Surrogate-model predictions

Compound; Theory; Remark; Interfacial work of separation [J/m²]
Ce(111)/zircon-type HfSiO4(100); estimated r²SCAN+rVV10; this method failed a lab check: a work of adhesion's change between two substrates; 1.54
rhombohedral PtTe(0001) covered by monoclinic CuAl(001); estimated r²SCAN+rVV10; -; 1.31
Fm-3m Au(110) on P63/mmc Re(10-10); estimated r²SCAN+rVV10; -; 3.24
tetragonal Sr2Nb5O9(001) covered by rhombohedral PdCoO2(01-12); estimated r²SCAN+rVV10; -; 1.77